K2SrCdP2 (space group #72) / ML-r2SCAN+rVV10 / c-axis hole effective mass: 1.3 mₑ
Sn4Ge12Te12SeS3 (space group P-1) / ML-r²SCAN / c-axis hole effective mass: 0.4 mₑ
C12H13Cl3N4O (space group #2) / ML-r2SCAN+rVV10 / c-axis hole effective mass: 4 mₑ
W3Te2S4 (space group C2/c) / ML-r2SCAN+rVV10 / c-axis hole effective mass: 2.3 mₑ
KBeAs (space group #187) / ML-r²SCAN / c-axis hole effective mass: 8 mₑ
ordered Rb0.625Li0.375Cl (space group #166) / ML-r²SCAN / c-axis hole effective mass: 7 mₑ
Bi3OBr7 (space group P3m1) / ML-r2SCAN+rVV10 / c-axis hole effective mass: 6 mₑ
Ta3Cr9Ag6Ge4As4S38 (space group #2) / ML-r²SCAN / c-axis hole effective mass: 4 mₑ
Ca14Cr11NiW2O52 (space group #2) / ML-r²SCAN / c-axis hole effective mass: 13 mₑ
Rb2Ti(IO3)6 (space group #148) / ML-r²SCAN / c-axis hole effective mass: 4 mₑ
Gd2(CN2)NBr (space group #65) / ML-r²SCAN / c-axis hole effective mass: 0.7 mₑ
BaCaS2 (space group Pmmn) / ML-r2SCAN+rVV10 / c-axis hole effective mass: 1.1 mₑ
FeHCl2 (space group P63/mmc) / ML-r2SCAN+rVV10 / c-axis hole effective mass: 6 mₑ
RbBi3Te4Br2 (space group #38) / ML-r²SCAN / c-axis hole effective mass: 1.9 mₑ
Sr2SiS4 (space group #62) / ML-r2SCAN+rVV10 / c-axis hole effective mass: 2.6 mₑ
ordered Cs0.75K0.25H (space group #139) / ML-r2SCAN+rVV10 / c-axis hole effective mass: 1.1 mₑ
K2GdMn2Cu4O8 (space group #55) / ML-r2SCAN+U / c-axis hole effective mass: 4 mₑ
Ba3CaSi2O8 (space group #164) / ML-r²SCAN / c-axis hole effective mass: 2.7 mₑ
Rb2BaSeS (space group Imm2) / ML-r2SCAN+rVV10 / c-axis hole effective mass: 2.5 mₑ
ordered Cs0.8Rb0.2I (space group #71) / ML-r2SCAN+rVV10 / c-axis hole effective mass: 4 mₑ
La3MgGaSe7 (space group P63) / ML-r2SCAN+rVV10 / c-axis hole effective mass: 1.0 mₑ
Cd11Hg2Se20S (space group R-3) / ML-r2SCAN+rVV10 / c-axis hole effective mass: 1.4 mₑ
YWN3 (space group R-3) / ML-r²SCAN / c-axis hole effective mass: 1.9 mₑ
Sr4Nd2Cu2O9 (space group #2) / ML-r²SCAN / c-axis hole effective mass: 1.2 mₑ
Hg2ZnSnS5 (space group #36) / ML-r²SCAN / c-axis hole effective mass: 2.0 mₑ
MgTiWO6 (space group #146) / ML-r²SCAN / c-axis hole effective mass: 3 mₑ
Tl8PuO6 (space group #46) / ML-r²SCAN / c-axis hole effective mass: 4 mₑ
K4Ce2I3Br8Cl (space group #1) / ML-r2SCAN+rVV10 / c-axis hole effective mass: 4 mₑ
ZnMo2O5 (space group Cmcm) / ML-r2SCAN+U / c-axis hole effective mass: 2.9 mₑ
Na2HgI4 (space group #121) / ML-r2SCAN+rVV10 / c-axis hole effective mass: 1.4 mₑ
RbLiPtCl6 (space group P312) / ML-r2SCAN+rVV10 / c-axis hole effective mass: 10 mₑ
LaPo2BiO7 (space group #9) / ML-r²SCAN / c-axis hole effective mass: 2.8 mₑ